# Machine-learning estimates (not simulated directly)

| Compound | Space group | System | Functional | Remark | E(−/0) - E_VBM [eV] |
|---|---|---|---|---|---|
| gallium orthovanadate | Cmcm | Mg_Ga | ML-r²SCAN with HSE06 band edges | further charges may be stable | 0.78 |
| Ag5SbO4 | Cmc21 | Ag vacancy | ML-hybrid DFT (HSE06) | further charges may be stable | 0.28 |
| BaLa2PdO5 | P4/mbm | C_O | ML-hybrid DFT (HSE06) | further charges may be stable | 2.43 |
| CaZnSe2 | P-4m2 | Tl_Ca | ML-r²SCAN+rVV10 with HSE06 band edges | further charges may be stable | 1.56 |
| zinc-blende ZnTe | - | Sb_Te | ML-r²SCAN+rVV10 with HSE06 band edges | further charges may be stable | 0.32 |
| CsSiTe2 | P42/nmc | Te vacancy | ML-DD-RSH-CAM | further charges may be stable | 2.33 |
| ScNiSb | F-43m | N_Sb | ML-hybrid DFT (HSE06) | further charges may be stable | 0.14 |
| ordered Ba0.5Ca0.5O | Pnma | Li_Ca | ML-r²SCAN with HSE06 band edges | further charges may be stable | 0.81 |
| Ba6SrZr(BO3)6 | R-3 | Nb_Zr | ML-r²SCAN with HSE06 band edges | further charges may be stable | 4.17 |
| monocalcium dialuminate | C2/c | Li_Ca | ML-r²SCAN with HSE06 band edges | further charges may be stable | 1.45 |
| BaLa2ZnO5 | I4/mcm | Cl_O | ML-r²SCAN with HSE06 band edges | further charges may be stable | 4.50 |
| Sr5MgO6 | C2/m | N_O | ML-hybrid DFT (HSE06) | further charges may be stable | 2.48 |
| CdLiScS3 | P2_1/m | Fe_Sc | ML-r²SCAN with HSE06 band edges | further charges may be stable | 1.36 |
| Sb2P2RuRh | P-1 | V_Ru | ML-r²SCAN with HSE06 band edges | further charges may be stable | 0.36 |
| MgGeAs2 | I-42d | Al on Ge's site | ML-r²SCAN with HSE06 band edges | further charges may be stable | 0.02 |
| In2WO6 | Pmn21 | In vacancy | ML-r²SCAN with HSE06 band edges | further charges may be stable | 1.60 |
| BaHf5O11 | P2_1/c | V_Hf | ML-r²SCAN with HSE06 band edges | further charges may be stable | 1.52 |
| ruthenium ditelluride | Pnnm | Se_Te | ML-hybrid DFT (HSE06) | further charges may be stable | 0.90 |
| platinum disulphide | R-3m | N_S | ML-r²SCAN+rVV10 with HSE06 band edges | further charges may be stable | 1.43 |
| strontium molybdate(VI) | I4_1/a | C_O | ML-hybrid DFT (HSE06) | further charges may be stable | 3.89 |
| LaZnAsO | P4/nmm | Li_Zn | ML-hybrid DFT (HSE06) | further charges may be stable | 0.01 |
| ordered Ga0.75Al0.25As | P-43m | Pd_Ga | ML-r²SCAN with HSE06 band edges | further charges may be stable | 0.60 |
| Ruddlesden-Popper K3Zn2F7 | - | Li_Zn | ML-DD-RSH-CAM | further charges may be stable | 2.79 |
| Na2MgSiSe3S | Cm | As_Si | ML-r²SCAN with HSE06 band edges | further charges may be stable | 1.93 |